Machine-learning estimates, not calculations

SmRh (111) on MnTiO3 (0001) / ML-predicted r2SCAN+rVV10 (remark: this method failed a lab check: work of separation) / separation work: 2.72 J/m2
Si2N2O (100) on LaYO3 (001) / ML-predicted r2SCAN+rVV10 / separation work: 3.25 J/m2
Pt (111)/SiO2 (100) (rutile type) / ML-predicted r2SCAN+rVV10 (remark: this method failed a lab check: a work of adhesion's change between two substrates) / ideal work of separation (W_sep): 0.4 J/m2
P63/mcm Ta5N6(0001) on R-3 NiTiO3(0001) / ML-predicted r2SCAN+rVV10 (remark: this method failed a lab check: work of separation) / separation work: 4.49 J/m2
V2B3 (010) on Nb2GaC (0001) / ML-predicted r2SCAN+rVV10 / separation work: 4.84 J/m2
Fm-3m Ir(111) on Im-3m Fe(110) / ML-predicted r2SCAN+rVV10 / separation work: 5.69 J/m2
Nb (110) on MnGa (001) / ML-predicted r2SCAN+rVV10 / separation work: 4.36 J/m2
Co2Si (101) on LaSeF (0001) / ML-predicted r2SCAN+rVV10 (remark: this method failed a lab check: work of separation) / separation work: 1.06 J/m2
CoAl (110)/FeB-type ZrSi (210) / ML-predicted r2SCAN+rVV10 (remark: this method has passed no lab check, and failed one on pairs that react) / ideal work of separation (W_sep): 3.16 J/m2
YRh2 (110) on InP (110) / ML-predicted r2SCAN+rVV10 (remark: this method failed a lab check: work of separation) / separation work: 2.7 J/m2
Cmcm Fe3Al2Si4(010) on Cmcm Sr2Ta2O7(010) / ML-predicted r2SCAN+rVV10 (remark: this method failed a lab check: work of separation) / separation work: 1.2 J/m2
Pt3Te4 (0001) on Ru (0001) / ML-predicted r2SCAN+rVV10 / separation work: 2.2 J/m2